compound & symmetry & system & theory & surface energy [J/m2] \\
\hline
hexagonal CSc$_{3}$ & P6$_{3}$/mmc & (20-23) slab & ML-r2SCAN meta-GGA & 1.33 \\